Machine-learning estimates for known or invented materials.

Na₃Co₂₀ (Cmmm, no. 65) by ML-r2SCAN -> Debye temperature from the mean lattice vibrational frequency 349 K
Ca₂Cu₃HgF₁₂ (P-1, no. 2) by ML-r2SCAN+rVV10 -> Debye temperature from the mean lattice vibrational frequency 484 K
Ag₂MnSnS₄ (Pc, no. 7) by ML-r2SCAN -> Debye temperature from the mean lattice vibrational frequency 334 K
Nd₃PaO₇ (Pnma, no. 62) by ML-r2SCAN -> Debye temperature from the mean lattice vibrational frequency 560 K